Rough figures, taken from calculations and perturbed at random

According to approximate HSE06, the H_i-H_i pair in alpha-SnO [P4/nmm] has a binding energy (positive if they attract) (between neutral defects) of 1.14 eV.
At the approximate HSE06 level, Y occupying one Hf site in the first coordination shell of P on the Si sublattice in HfSiO4 [I41/amd] (remark: some electrons of P_Si–Y_Hf(-4) may be the host's own; P_Si–Y_Hf(-4) may not be converged; some electrons of P_Si(-3) may be the host's own) shows a binding energy (positive if they attract) (P_Si(-3) + Y_Hf(-1) → P_Si–Y_Hf(-4)) of -0.89 eV.
At the approximate HSE06 level, an empty B lattice site and S at a site normally held by N side by side in cubic BN (remark: S_N–v_B(0) has rearranged away from the named sites) shows a E_B (neutral) of 7.88 eV.
At the approximate HSE06 level, the Ti_Al-H_i complex in sapphire (Al2O3) shows a location of ε(-1/-2) above the valence band edge of 7 eV.
At the approximate HSE06 level, a vacancy on the germanium site next to a hydrogen atom at an interstitial site in germanium shows a depth of the -1/-2 level below the CBM of -0.08 eV.
According to approximate HSE06, the first-neighbour pair formed by an empty Si lattice site and one Al atom in place of a host Si atom in diamond cubic Si [Fd-3m] has a binding energy evaluated at mid-gap of 1.01 eV.
At the approximate HSE06 level, O hopping via vacancies in CaF2 [Fm-3m] (fluorite-type, on F's site, paired with a vacancy of F, charge 0) shows a migration barrier (in all three dimensions) of 1.44 eV.
According to approximate HSE06, the C_Ga-V_N complex in hexagonal GaN (remark: C_Ga–v_N can rearrange into a lower defect; at or just beyond a band edge in HSE06) has a transition level above valence band (0/-1) of 2.96 eV.